Surrogate-model predictions

surrogate r²SCAN+rVV10 gives vanadium diboride (10-12) grown on Cu₂HgSiTe₄ (001) (remark: this method failed a lab check: work of separation) an ideal work of separation of 2.1 J m⁻².
surrogate r²SCAN+rVV10 gives tungsten disilicide (001) grown on Cu₂HgSiS₄ (110) (remark: this method failed a lab check: work of separation) an ideal work of separation of 1.28 J m⁻².
surrogate r²SCAN+rVV10 gives SrN₆ (011) grown on SrAs (10-10) an ideal work of separation of 0.72 J m⁻².
surrogate r²SCAN+rVV10 gives body-centered cubic tungsten (110) grown on VRh₃ (100) an ideal work of separation of 6.37 J m⁻².
surrogate r²SCAN+rVV10 predicts that PaAs (100) grown on Pt₂Si₃ (10-10) has an ideal work of separation of 1.9 J m⁻².
surrogate r²SCAN+rVV10 gives titanium nitride (100) grown on PtSb (10-10) an ideal work of separation of 0.89 J m⁻².
surrogate r²SCAN+rVV10 gives Pnnm NiSb2(101) on Fd-3m LuIr2(111) an ideal work of separation of 2.48 J m⁻².
surrogate r²SCAN+rVV10 predicts that nickel (111) grown on molybdenum phosphide (10-11) has an ideal work of separation of 4.26 J m⁻².
surrogate r²SCAN+rVV10 gives Pm-3m UO3(100) on I-42d AgAlS2(101) an ideal work of separation of 0.97 J m⁻².
surrogate r²SCAN+rVV10 predicts that SrMg (110) grown on Nb₆C₅ (11-1) has an ideal work of separation of 2.28 J m⁻².
surrogate r²SCAN+rVV10 gives molybdenum (110) grown on Pd₅B₂ (100) an ideal work of separation of 4.07 J m⁻².
surrogate r²SCAN+rVV10 gives Ti₂GaN (0001) grown on calcium (100) an ideal work of separation of 2.16 J m⁻².